{"compound": "NiGe on ZnO(10-10)", "method": "ML-r2SCAN with HSE06 band edges", "remark": "this method failed a lab check", "electron barrier [eV]": 0.0}
{"compound": "ScNi2 deposited on Si(110)", "method": "ML-r2SCAN with HSE06 band edges", "remark": "this method failed a lab check", "electron barrier [eV]": 0.4}
{"compound": "ErPt2 deposited on ZnO(000-1)", "method": "ML-r2SCAN with HSE06 band edges", "remark": "this method failed a lab check; 4f levels left out", "electron barrier [eV]": -0.1}
{"compound": "NbC deposited on AlAs(001)", "method": "ML-r2SCAN with HSE06 band edges", "remark": "this method failed a lab check", "electron barrier [eV]": 0.8}
{"compound": "ZrRu deposited on Ga2AsP(001)", "method": "ML-r2SCAN with HSE06 band edges", "remark": "this method failed a lab check", "electron barrier [eV]": 0.9}
{"compound": "ErAu2 deposited on Si(110), with segregated Y", "method": "ML-r2SCAN with HSE06 band edges", "remark": "this method failed a lab check; 4f levels left out", "electron barrier [eV]": 0.5}
{"compound": "Ca2N deposited on Si(111), with segregated Sn", "method": "ML-r2SCAN with HSE06 band edges", "remark": "this method failed a lab check", "electron barrier [eV]": 0.6}
{"compound": "W2B on c-BN(001)", "method": "ML-r2SCAN with HSE06 band edges", "remark": "this method failed a lab check", "electron barrier [eV]": 3.0}
{"compound": "Ni2In3 deposited on Si(111)", "method": "ML-r2SCAN with HSE06 band edges", "remark": "this method failed a lab check", "electron barrier [eV]": 0.6}
{"compound": "Pd3Sn on InGaAs2(001)", "method": "ML-r2SCAN with HSE06 band edges", "remark": "this method failed a lab check", "electron barrier [eV]": 0.0}
{"compound": "Ag3In deposited on AlGaN2(0001)", "method": "ML-r2SCAN with HSE06 band edges", "remark": "this method failed a lab check", "electron barrier [eV]": 1.6}
{"compound": "Pt3In deposited on InP(001)", "method": "ML-r2SCAN with HSE06 band edges", "remark": "this method failed a lab check", "electron barrier [eV]": 0.4}
{"compound": "W deposited on AlN(10-10)", "method": "ML-r2SCAN with HSE06 band edges", "remark": "this method failed a lab check", "electron barrier [eV]": 2.7}
{"compound": "ZrH deposited on c-BN(001)", "method": "ML-r2SCAN with HSE06 band edges", "remark": "this method failed a lab check", "electron barrier [eV]": 3.1}
{"compound": "Ta5As4 deposited on Si(111)", "method": "ML-r2SCAN with HSE06 band edges", "remark": "this method failed a lab check", "electron barrier [eV]": 0.5}
{"compound": "PdSn3 deposited on diamond(001)", "method": "ML-r2SCAN with HSE06 band edges", "remark": "this method failed a lab check", "electron barrier [eV]": 4.6}
{"compound": "MoIr3 on c-BN(110)", "method": "ML-r2SCAN with HSE06 band edges", "remark": "this method failed a lab check", "electron barrier [eV]": 3.2}
{"compound": "YGa6 deposited on InP(001)", "method": "ML-r2SCAN with HSE06 band edges", "remark": "this method failed a lab check", "electron barrier [eV]": 0.1}
{"compound": "ZrN deposited on Ge(001)", "method": "ML-r2SCAN with HSE06 band edges", "remark": "this method failed a lab check", "electron barrier [eV]": 0.7}
{"compound": "Hf2Ga3 on ZnO(0001)", "method": "ML-r2SCAN with HSE06 band edges", "remark": "this method failed a lab check", "electron barrier [eV]": -0.9}
{"compound": "ZrRh3 deposited on InAlAs2(001)", "method": "ML-r2SCAN with HSE06 band edges", "remark": "this method failed a lab check", "electron barrier [eV]": 0.6}
{"compound": "Fe3Si deposited on Si(111), with segregated P", "method": "ML-r2SCAN with HSE06 band edges", "remark": "this method failed a lab check", "electron barrier [eV]": 0.4}
{"compound": "WC deposited on GaAs(001)", "method": "ML-r2SCAN with HSE06 band edges", "remark": "this method failed a lab check", "electron barrier [eV]": 0.6}
{"compound": "Lu5Si3 deposited on Si(001), with segregated Sn", "method": "ML-r2SCAN with HSE06 band edges", "remark": "this method failed a lab check", "electron barrier [eV]": 0.2}
{"compound": "V2AlC on CdTe(110)", "method": "ML-r2SCAN with HSE06 band edges", "remark": "this method failed a lab check", "electron barrier [eV]": -0.1}
{"compound": "NiZn deposited on Si(001), with segregated Se", "method": "ML-r2SCAN with HSE06 band edges", "remark": "this method failed a lab check", "electron barrier [eV]": 0.3}
{"compound": "HfGe on GaN(0001)", "method": "ML-r2SCAN with HSE06 band edges", "remark": "this method failed a lab check", "electron barrier [eV]": 0.7}
{"compound": "Er3Si5 deposited on AlGaN2(0001)", "method": "ML-r2SCAN with HSE06 band edges", "remark": "this method failed a lab check; 4f levels left out", "electron barrier [eV]": 1.5}
{"compound": "ScSn2 on 4H-SiC(000-1)", "method": "ML-r2SCAN with HSE06 band edges", "remark": "this method failed a lab check", "electron barrier [eV]": 1.5}
{"compound": "PtTe2 deposited on diamond(001)", "method": "ML-r2SCAN with HSE06 band edges", "remark": "this method failed a lab check", "electron barrier [eV]": 4.1}
{"compound": "La3In deposited on AlGaN2(10-10)", "method": "ML-r2SCAN with HSE06 band edges", "remark": "this method failed a lab check", "electron barrier [eV]": 1.8}
{"compound": "VPt on β-Ga2O3(010)", "method": "ML-r2SCAN with HSE06 band edges", "remark": "this method failed a lab check", "electron barrier [eV]": 0.3}